# Neural-network predictions

[ML-HSE06 + SOC] Al₀.₀₆₂₅Ga₀.₉₃₇₅As₀.₈₇₅P₀.₁₂₅–ZnCdS (Zn content 50%) heterointerface, pseudomorphic on GaAs(001) (remark: this method failed a lab check): VBM of the first layer relative to the second layer = 1.42 eV
[ML-HSE06 + SOC] SiGe (Ge content 12.5%)–Si heterointerface, pseudomorphic on Si₀.₃₇₅Ge₀.₆₂₅(001) (remark: this method failed a lab check): VBM of the first layer relative to the second layer = 0.06 eV
[ML-HSE06 + SOC] In0.3125Ga0.6875As0.4375P0.5625/In0.125Al0.875As on GaAs(001) (remark: this method failed a lab check): VBM of the first layer relative to the second layer = 0.21 eV
[ML-HSE06 + SOC] Al₀.₃₁₂₅Ga₀.₆₈₇₅As₀.₄₃₇₅Sb₀.₅₆₂₅–InAlAs (In content 81.25%) heterointerface, pseudomorphic on In₀.₈₇₅Ga₀.₁₂₅As(001) (remark: this method failed a lab check): VBM of the first layer relative to the second layer = 0.42 eV
[ML-HSE06 + SOC] InAlAs (In content 6.25%)–InGaAs (In content 6.25%) heterointerface, pseudomorphic on GaAs(001) (remark: this method failed a lab check): VBM of the first layer relative to the second layer = -0.53 eV
[ML-HSE06 + SOC] ZnCdSe (Zn content 18.75%)–Zn₀.₆₈₇₅Cd₀.₁₈₇₅Mg₀.₁₂₅Se heterointerface, pseudomorphic on Zn₀.₆₂₅Cd₀.₃₇₅Se(001) (remark: this method failed a lab check): VBM of the first layer relative to the second layer = 0.17 eV
[ML-HSE06 + SOC] In0.125Al0.875As/Al0.625Ga0.375Sb on InP(001) (remark: this method failed a lab check): VBM of the first layer relative to the second layer = -0.98 eV
[ML-HSE06 + SOC] GaAsSb (Sb content 31.25%)–InGaAs (In content 62.5%) heterointerface, pseudomorphic on InP(001) (remark: this method failed a lab check): VBM of the first layer relative to the second layer = 0.30 eV
[ML-HSE06 + SOC] In₀.₈₁₂₅Al₀.₁₈₇₅P₀.₄₃₇₅Sb₀.₅₆₂₅–GaPSb (Sb content 31.25%) heterointerface, pseudomorphic on Al₀.₈₇₅Ga₀.₁₂₅As(001) (remark: this method failed a lab check): VBM of the first layer relative to the second layer = 0.55 eV
[ML-HSE06 + SOC] In₀.₈₁₂₅Al₀.₁₈₇₅As₀.₅P₀.₅–In₀.₅Al₀.₅As₀.₆₈₇₅Sb₀.₃₁₂₅ heterointerface, pseudomorphic on In₀.₈₁₂₅Al₀.₁₈₇₅As(001) (remark: this method failed a lab check): VBM of the first layer relative to the second layer = -0.31 eV
[ML-HSE06 + SOC] GaAs0.8125P0.1875/Al0.0625Ga0.9375P0.9375Sb0.0625 on Al0.375Ga0.625As(001) (remark: this method failed a lab check): VBM of the first layer relative to the second layer = 0.13 eV
[ML-HSE06 + SOC] InP–AlAsSb (Sb content 81.25%) heterointerface, pseudomorphic on InP(001) (remark: this method failed a lab check): VBM of the first layer relative to the second layer = -0.77 eV
[ML-HSE06 + SOC] In₀.₃₁₂₅Ga₀.₆₈₇₅As₀.₃₁₂₅Sb₀.₆₈₇₅–Al₀.₈₁₂₅Ga₀.₁₈₇₅As₀.₁₈₇₅Sb₀.₈₁₂₅ heterointerface, pseudomorphic on InAs(110) (remark: this method failed a lab check): VBM of the first layer relative to the second layer = 0.32 eV
[ML-HSE06 + SOC] InAlP (In content 81.25%)–GaPSb (Sb content 75%) heterointerface, pseudomorphic on InP(001) (remark: this method failed a lab check): VBM of the first layer relative to the second layer = -1.01 eV
[ML-HSE06 + SOC] GaAsSb (Sb content 87.5%)–AlGaSb (Al content 43.75%) heterointerface, pseudomorphic on GaSb(001) (remark: this method failed a lab check): VBM of the first layer relative to the second layer = 0.18 eV
[ML-HSE06 + SOC] InAlSb (In content 68.75%)–InAlP (In content 75%) heterointerface, pseudomorphic on In₀.₈₁₂₅Al₀.₁₈₇₅Sb(001) (remark: this method failed a lab check): VBM of the first layer relative to the second layer = 0.36 eV